Values estimated by a neural network for real and hypothetical materials (not calculations)

LaAlO$_{3}$–NaSbO$_{3}$ heterointerface, strained to PrScO$_{3}$ (001) by an ML model of a dielectric-dependent hybrid with spin–orbit coupling (remark: this method failed a lab check) → valence-band edge of LaAlO$_{3}$ above that of NaSbO$_{3}$ 0.57 eV
Sr$_{x}$Ca$_{1-x}$HfO$_{3}$ (x = 0.5)–Ba$_{x}$Sr$_{1-x}$TiO$_{3}$ (x = 0.5) heterointerface, strained to La$_{0.5}$Bi$_{0.5}$LuO$_{3}$ (001) by an ML model of a dielectric-dependent hybrid with spin–orbit coupling (remark: this method failed a lab check) → valence-band edge of Sr$_{0.5}$Ca$_{0.5}$HfO$_{3}$ above that of Ba$_{0.5}$Sr$_{0.5}$TiO$_{3}$ -0.88 eV
PbTiO3/LaScO3 on BaTiO3(001) by an ML model of a dielectric-dependent hybrid with spin–orbit coupling (remark: this method failed a lab check) → valence-band edge of PbTiO$_{3}$ above that of LaScO$_{3}$ 1.08 eV
PbZr0.75Ti0.25O3/BaHf0.5Ti0.5O3 on PbSn0.5Ti0.5O3(001) by an ML model of a dielectric-dependent hybrid with spin–orbit coupling (remark: this method failed a lab check) → valence-band edge of PbZr$_{0.75}$Ti$_{0.25}$O$_{3}$ above that of BaHf$_{0.5}$Ti$_{0.5}$O$_{3}$ 1.04 eV
β-AlGaO$_{3}$–β-(Al$_{x}$Ga$_{1-x}$)$_{2}$O$_{3}$ (x = 0.75) heterointerface, strained to β-Al$_{1.25}$Ga$_{0.75}$O$_{3}$ (010) by an ML model of a dielectric-dependent hybrid with spin–orbit coupling (remark: this method failed a lab check) → valence-band edge of β-AlGaO$_{3}$ above that of β-Al$_{1.5}$Ga$_{0.5}$O$_{3}$ 0.14 eV
Ba$_{0.5}$Pb$_{0.5}$Zr$_{0.5}$Sn$_{0.5}$O$_{3}$–LaScO$_{3}$ heterointerface, strained to SrTiO$_{3}$ (001) by an ML model of a dielectric-dependent hybrid with spin–orbit coupling (remark: this method failed a lab check) → valence-band edge of Ba$_{0.5}$Pb$_{0.5}$Zr$_{0.5}$Sn$_{0.5}$O$_{3}$ above that of LaScO$_{3}$ 0.30 eV
SrSn0.5Ge0.5O3/LaSc0.75Lu0.25O3 on BaZr0.75Ti0.25O3(001) by an ML model of a dielectric-dependent hybrid with spin–orbit coupling (remark: this method failed a lab check) → valence-band edge of SrSn$_{0.5}$Ge$_{0.5}$O$_{3}$ above that of LaSc$_{0.75}$Lu$_{0.25}$O$_{3}$ -0.40 eV
Sr0.5Ca0.5SnO3/CaSnO3 on Ba0.5Ca0.5HfO3(001) by an ML model of a dielectric-dependent hybrid with spin–orbit coupling (remark: this method failed a lab check) → valence-band edge of Sr$_{0.5}$Ca$_{0.5}$SnO$_{3}$ above that of CaSnO$_{3}$ 0.03 eV
BaSn$_{x}$Ge$_{1-x}$O$_{3}$ (x = 0.5)–BaTiO$_{3}$ heterointerface, strained to SrTiO$_{3}$ (001) by an ML model of a dielectric-dependent hybrid with spin–orbit coupling (remark: this method failed a lab check) → valence-band edge of BaSn$_{0.5}$Ge$_{0.5}$O$_{3}$ above that of BaTiO$_{3}$ -0.49 eV
β-Al$_{0.75}$In$_{0.5}$Ga$_{0.75}$O$_{3}$–β-(Al$_{x}$Ga$_{1-x}$)$_{2}$O$_{3}$ (x = 0.375) heterointerface, strained to β-Al$_{0.75}$Ga$_{1.25}$O$_{3}$ (001) by an ML model of a dielectric-dependent hybrid with spin–orbit coupling (remark: this method failed a lab check) → valence-band edge of β-Al$_{0.75}$In$_{0.5}$Ga$_{0.75}$O$_{3}$ above that of β-Al$_{0.75}$Ga$_{1.25}$O$_{3}$ 0.27 eV
NaTa$_{x}$Nb$_{1-x}$O$_{3}$ (x = 0.25)–KTaO$_{3}$ heterointerface, strained to GdScO$_{3}$ (001) by an ML model of a dielectric-dependent hybrid with spin–orbit coupling (remark: this method failed a lab check) → valence-band edge of NaTa$_{0.25}$Nb$_{0.75}$O$_{3}$ above that of KTaO$_{3}$ 0.17 eV
β-Al0.75Ga1.25O3/β-Al1.25In0.25Ga0.5O3 on β-Ga2O3(010) by an ML model of a dielectric-dependent hybrid with spin–orbit coupling (remark: this method failed a lab check) → valence-band edge of β-Al$_{0.75}$Ga$_{1.25}$O$_{3}$ above that of β-Al$_{1.25}$In$_{0.25}$Ga$_{0.5}$O$_{3}$ 0.16 eV
KTaO$_{3}$–SrZr$_{x}$Ti$_{1-x}$O$_{3}$ (x = 0.25) heterointerface, strained to LaGaO$_{3}$ (001) by an ML model of a dielectric-dependent hybrid with spin–orbit coupling (remark: this method failed a lab check) → valence-band edge of KTaO$_{3}$ above that of SrZr$_{0.25}$Ti$_{0.75}$O$_{3}$ -0.19 eV
SrTiO$_{3}$–BiGa$_{x}$In$_{1-x}$O$_{3}$ (x = 0.5) heterointerface, strained to BaTiO$_{3}$ (001) by an ML model of a dielectric-dependent hybrid with spin–orbit coupling (remark: this method failed a lab check) → valence-band edge of SrTiO$_{3}$ above that of BiGa$_{0.5}$In$_{0.5}$O$_{3}$ -0.59 eV
SrSnO$_{3}$–CaSnO$_{3}$ heterointerface, strained to K$_{0.5}$Na$_{0.5}$NbO$_{3}$ (001) by an ML model of a dielectric-dependent hybrid with spin–orbit coupling (remark: this method failed a lab check) → valence-band edge of SrSnO$_{3}$ above that of CaSnO$_{3}$ 0.06 eV
Ba$_{x}$Pb$_{1-x}$HfO$_{3}$ (x = 0.5)–Ba$_{0.5}$Ca$_{0.5}$Sn$_{0.75}$Ti$_{0.25}$O$_{3}$ heterointerface, strained to KNb$_{0.75}$Sb$_{0.25}$O$_{3}$ (001) by an ML model of a dielectric-dependent hybrid with spin–orbit coupling (remark: this method failed a lab check) → valence-band edge of Ba$_{0.5}$Pb$_{0.5}$HfO$_{3}$ above that of Ba$_{0.5}$Ca$_{0.5}$Sn$_{0.75}$Ti$_{0.25}$O$_{3}$ 1.05 eV
PbZr$_{x}$Ti$_{1-x}$O$_{3}$ (x = 0.5)–K$_{0.5}$Ag$_{0.5}$Ta$_{0.25}$Nb$_{0.75}$O$_{3}$ heterointerface, strained to NdGaO$_{3}$ (001) by an ML model of a dielectric-dependent hybrid with spin–orbit coupling (remark: this method failed a lab check) → valence-band edge of PbZr$_{0.5}$Ti$_{0.5}$O$_{3}$ above that of K$_{0.5}$Ag$_{0.5}$Ta$_{0.25}$Nb$_{0.75}$O$_{3}$ 0.61 eV
Y$_{x}$Bi$_{1-x}$LuO$_{3}$ (x = 0.5)–SrZrO$_{3}$ heterointerface, strained to PrScO$_{3}$ (001) by an ML model of a dielectric-dependent hybrid with spin–orbit coupling (remark: this method failed a lab check) → valence-band edge of Y$_{0.5}$Bi$_{0.5}$LuO$_{3}$ above that of SrZrO$_{3}$ 1.54 eV
Ba0.5Ca0.5ZrO3/BaTiO3 on La0.5Bi0.5In0.5Y0.5O3(001) by an ML model of a dielectric-dependent hybrid with spin–orbit coupling (remark: this method failed a lab check) → valence-band edge of Ba$_{0.5}$Ca$_{0.5}$ZrO$_{3}$ above that of BaTiO$_{3}$ -0.84 eV
β-(Al$_{x}$Ga$_{1-x}$)$_{2}$O$_{3}$ (x = 0.625)–β-Al$_{x}$In$_{1-x}$GaO$_{3}$ (x = 0.5) heterointerface, strained to β-Ga$_{2}$O$_{3}$ (001) by an ML model of a dielectric-dependent hybrid with spin–orbit coupling (remark: this method failed a lab check) → valence-band edge of β-Al$_{1.25}$Ga$_{0.75}$O$_{3}$ above that of β-Al$_{0.5}$In$_{0.5}$GaO$_{3}$ -0.42 eV
PbHfxTi1−xO3 (x = 0.25)/KxNa1−xTaO3 (x = 0.5) heterostructure on a (001) BiAl0.75Sc0.25O3 substrate by an ML model of a dielectric-dependent hybrid with spin–orbit coupling (remark: this method failed a lab check) → valence-band edge of PbHf$_{0.25}$Ti$_{0.75}$O$_{3}$ above that of K$_{0.5}$Na$_{0.5}$TaO$_{3}$ 1.46 eV
LaAl$_{x}$Ga$_{1-x}$O$_{3}$ (x = 0.25)–BiAlO$_{3}$ heterointerface, strained to LaAl$_{0.75}$Ga$_{0.25}$O$_{3}$ (001) by an ML model of a dielectric-dependent hybrid with spin–orbit coupling (remark: this method failed a lab check) → valence-band edge of LaAl$_{0.25}$Ga$_{0.75}$O$_{3}$ above that of BiAlO$_{3}$ -0.88 eV
β-(Al$_{x}$Ga$_{1-x}$)$_{2}$O$_{3}$ (x = 0.75)–β-(In$_{x}$Ga$_{1-x}$)$_{2}$O$_{3}$ (x = 0.125) heterointerface, strained to β-AlIn$_{0.25}$Ga$_{0.75}$O$_{3}$ (001) by an ML model of a dielectric-dependent hybrid with spin–orbit coupling (remark: this method failed a lab check) → valence-band edge of β-Al$_{1.5}$Ga$_{0.5}$O$_{3}$ above that of β-In$_{0.25}$Ga$_{1.75}$O$_{3}$ -0.31 eV
β-Al0.25Ga1.75O3/β-Ga2O3 on β-In2O3(010) by an ML model of a dielectric-dependent hybrid with spin–orbit coupling (remark: this method failed a lab check) → valence-band edge of β-Al$_{0.25}$Ga$_{1.75}$O$_{3}$ above that of β-Ga$_{2}$O$_{3}$ 0.04 eV
β-(Al$_{x}$Ga$_{1-x}$)$_{2}$O$_{3}$ (x = 0.375)–β-(Al$_{x}$In$_{1-x}$)$_{2}$O$_{3}$ (x = 0.75) heterointerface, strained to β-Al$_{0.25}$Ga$_{1.75}$O$_{3}$ (010) by an ML model of a dielectric-dependent hybrid with spin–orbit coupling (remark: this method failed a lab check) → valence-band edge of β-Al$_{0.75}$Ga$_{1.25}$O$_{3}$ above that of β-Al$_{1.5}$In$_{0.5}$O$_{3}$ 0.26 eV
LaIn$_{x}$Y$_{1-x}$O$_{3}$ (x = 0.5)–K$_{x}$Ag$_{1-x}$NbO$_{3}$ (x = 0.5) heterointerface, strained to BaSnO$_{3}$ (001) by an ML model of a dielectric-dependent hybrid with spin–orbit coupling (remark: this method failed a lab check) → valence-band edge of LaIn$_{0.5}$Y$_{0.5}$O$_{3}$ above that of K$_{0.5}$Ag$_{0.5}$NbO$_{3}$ -0.48 eV
β-Al$_{x}$In$_{1-x}$GaO$_{3}$ (x = 0.75)–β-(Al$_{x}$Ga$_{1-x}$)$_{2}$O$_{3}$ (x = 0.625) heterointerface, strained to β-Al$_{0.25}$Ga$_{1.75}$O$_{3}$ ($\bar{2}$01) by an ML model of a dielectric-dependent hybrid with spin–orbit coupling (remark: this method failed a lab check) → valence-band edge of β-Al$_{0.75}$In$_{0.25}$GaO$_{3}$ above that of β-Al$_{1.25}$Ga$_{0.75}$O$_{3}$ 0.36 eV
BiSc$_{x}$Y$_{1-x}$O$_{3}$ (x = 0.75)–PbTiO$_{3}$ heterointerface, strained to Sr$_{0.5}$Pb$_{0.5}$ZrO$_{3}$ (001) by an ML model of a dielectric-dependent hybrid with spin–orbit coupling (remark: this method failed a lab check) → valence-band edge of BiSc$_{0.75}$Y$_{0.25}$O$_{3}$ above that of PbTiO$_{3}$ -0.34 eV
La$_{0.5}$Bi$_{0.5}$Al$_{0.75}$Sc$_{0.25}$O$_{3}$–KNbO$_{3}$ heterointerface, strained to NaTa$_{0.75}$Nb$_{0.25}$O$_{3}$ (001) by an ML model of a dielectric-dependent hybrid with spin–orbit coupling (remark: this method failed a lab check) → valence-band edge of La$_{0.5}$Bi$_{0.5}$Al$_{0.75}$Sc$_{0.25}$O$_{3}$ above that of KNbO$_{3}$ 0.50 eV
β-Al$_{0.25}$In$_{0.25}$Ga$_{1.5}$O$_{3}$–β-Al$_{1.25}$In$_{0.5}$Ga$_{0.25}$O$_{3}$ heterointerface, strained to β-Al$_{0.5}$In$_{0.25}$Ga$_{1.25}$O$_{3}$ ($\bar{2}$01) by an ML model of a dielectric-dependent hybrid with spin–orbit coupling (remark: this method failed a lab check) → valence-band edge of β-Al$_{0.25}$In$_{0.25}$Ga$_{1.5}$O$_{3}$ above that of β-Al$_{1.25}$In$_{0.5}$Ga$_{0.25}$O$_{3}$ 0.04 eV
BiYO$_{3}$–LaLuO$_{3}$ heterointerface, strained to LaInO$_{3}$ (001) by an ML model of a dielectric-dependent hybrid with spin–orbit coupling (remark: this method failed a lab check) → valence-band edge of BiYO$_{3}$ above that of LaLuO$_{3}$ 0.56 eV
KNbO$_{3}$–La$_{0.5}$Bi$_{0.5}$Al$_{0.5}$Ga$_{0.5}$O$_{3}$ heterointerface, strained to CaTi$_{0.75}$Ge$_{0.25}$O$_{3}$ (001) by an ML model of a dielectric-dependent hybrid with spin–orbit coupling (remark: this method failed a lab check) → valence-band edge of KNbO$_{3}$ above that of La$_{0.5}$Bi$_{0.5}$Al$_{0.5}$Ga$_{0.5}$O$_{3}$ -0.63 eV